Calculated results with some random noise added

With approximate HSE06, we obtain for S at a N site beside C replacing a Ga atom in wurtzite GaN a fixed-charge binding energy (q = +2) of 0.78 eV.
Calculations on a vacant O site next to a V_O vacancy in hexagonal La2O3 (P-3m1) with approximate HSE06 (remark: a level of v_O(-1) may be missing) yield a binding energy of the pair in charge state -3 of -0.3 eV.
With approximate HSE06, we obtain for Al substituting for Hf adjacent to a single O vacancy in HfO2 (Pca21) an energy gain upon Al_Hf(-1) + v_O(+1) → Al_Hf–v_O(0) of 0.93 eV.
With approximate HSE06, we obtain for an extra Li atom between lattice sites with one C atom in place of a host Si atom as its nearest neighbour in diamond cubic Si a complex binding energy with E_F at the valence band's top of 0.11 eV.
With approximate HSE06, we obtain for the Be_Ga-Cl_O complex in β-Ga2O3 (C2/m) a binding energy with the Fermi level at the conduction band's bottom of 1.33 eV.
Calculations on an extra H atom between lattice sites next to one As atom in place of a host Te atom in zinc-blende CdTe (F-43m) with approximate HSE06 (remark: the host may rearrange around As_Te(+1)) yield a binding energy (Fermi level at the valence band's top) of 0.71 eV.
Calculations on a complex of a Ga_Ge substitution and Sb substituting for Ge in rutile GeO2 (P42/mnm) with approximate HSE06 yield a binding energy with the Fermi level at the valence band's top of 0.55 eV.
With approximate HSE06, we obtain for the Ga_Mg-Ga_Mg pair in rock-salt MgO a binding energy (positive if they attract) (Ga_Mg(-1) + Ga_Mg(+1) → Ga_Mg–Ga_Mg(0)) of 0.36 eV.